Properties predicted by machine learning for materials that may not exist (not calculations)

[ML-r²SCAN+U shifted to the HSE06 gap] K4MgMnF16 (space group Imm2, No. 44): refractive index at 589 nm = 1.57
[ML-r²SCAN+U shifted to the HSE06 gap] Ni3V2O8 (space group Cmc2_1, No. 36): refractive index at 589 nm = 2.35